Estimates, from a fitted model

Columns: ML-estimated band gap [electron volts]; ML-estimated highest Γ-point phonon frequency [cm⁻¹]; ML-estimated static dielectric constant; ML-estimated thermal conductivity λ [W/(m K)]; ML-estimated Debye temperature [kelvin]
SnSi0.95Ge0.05Te3, 0.64 466 23 0.63 149
Tl2Hg0.94Zn0.06SnTe4, 0.49 180 32 0.39 123
TlLiTe2, 0.54 314 20 0.9 136
GeS0.03Se0.97, 1.2 252 22 1.6 222
SrMg2AlN3, 3.3 732 15 3.5 568
CsTmSi0.85Ge0.15S4, 3.5 548 10 1.0 215
Cd0.75Hg0.25Se, 0.9 196 12 1.6 170
GeSeS, 2.6 407 7.8 3.2 194
CdGa4Sb4Se0.95S0.05 (R3m), 0.77 265 15 4.6 242
LiB14N, 2.3 1204 12 25 1233
Al0.9Mn0.1N, 5.1 826 10 18 830
As0.35Ga0.77In0.23P0.65, 1.9 365 12 8 362
CuHg(PSe3)2, 1.4 450 15 1.2 161
Mg2SiGeP4 (I-4, tetragonal), 2.1 469 11 14 416
Rb2Zr(HO)6, 5.5 3095 9 1.1 322
Ca0.03Pb0.97TeMo2O9, 2.9 962 26 1.2 271
GdY0.3Lu2.7S6, 2.2 340 18 1.4 272
LiMgP0.97Si0.03, 2.1 375 12 6.4 579
TlPrTe2, 0.9 129 23 0.9 152
Cd3As2Pt2O12, 2.6 818 11 3.6 322
K3AsP2S11, 2.6 603 7.6 1.0 209
Ba4Bi3S8Cl, 1.4 297 34 0.59 209
CuHg2InTe4, 0.30 171 17 1.2 159
BIO, 4.8 1626 4.1 4.6 175